Surrogate-model predictions

Calculations on a single Ru atom replacing Si directly beside the Pt-on-Si substitution in silicon with ML-estimated HSE06 (remark: shallow levels aren't counted) yield a +2/+1 ionization level above the VBM of 0.18 eV. Calculations on a complex of the vanadium interstitial and the Li interstitial in quartz (SiO2) (P3_221) with ML-predicted HSE06 yield an Eb ((Li_i–vanadium_i)^+2 formed from Li_i^+1 + vanadium_i^+1, positive means attraction) of -0.93 eV. With surrogate HSE06, we obtain for Cl on the O site beside an Al_Sn substitution in rutile SnO2 (remark: shallow levels aren't counted) a ε(+1/0) referenced to the valence band edge of 0.63 eV. With ML-predicted HSE06, we obtain for the Sr_Zn-V_S complex in zinc-blende ZnS a stabilization energy of the pair in Sr_Zn(0) + v_S(-2) → Sr_Zn–v_S(-2) of 0.97 eV.